Estimates for ideal, clean interfaces

Compound; Theory; Work of separation [J/m2]
KAuO2 (010) [Pmmm] covered by ZnSe (110) [F-43m]; ML-predicted r2SCAN+rVV10; 0.3